# Neural-network predictions for known or invented materials

[ML-HSE06 + spin-orbit coupling] AlxGa1−xSb (x = 0.375)/zinc telluride interface grown on GaSb(001) (remark: this method failed a lab check): hole barrier from the first layer into the second = 0.6 eV